Surrogate-model predictions

formula	theory	remark	work of interfacial separation [J/m2]
FeGa$_{3}$ (111) covered by YZn (111)	ML-estimated r²SCAN+rVV10	this method failed a lab check: work of separation	2.7
TeO$_{2}$ (101) covered by BaNbO$_{3}$ (111)	ML-estimated r²SCAN+rVV10	this method failed a lab check: work of separation	3.1
TbAs (100) covered by TmMg (100)	ML-estimated r²SCAN+rVV10	-	2.2
Pa-3 PdSb2(110) on I-42d AgAlSe2(101)	ML-estimated r²SCAN+rVV10	this method failed a lab check: work of separation	1
Pmmn Cu3Al(100) on P63/mmc Co(10-11)	ML-estimated r²SCAN+rVV10	-	4.1
CuAlTe$_{2}$ (001) covered by Ti$_{3}$Al (10$\bar{1}$0)	ML-estimated r²SCAN+rVV10	this method failed a lab check: work of separation	2.1
SbI$_{3}$ (10$\bar{1}$1) covered by K$_{2}$PtS$_{2}$ (001)	ML-estimated r²SCAN+rVV10	-	0.3
HfSi$_{2}$ (010) covered by Co$_{2}$Si (001)	ML-estimated r²SCAN+rVV10	-	4.7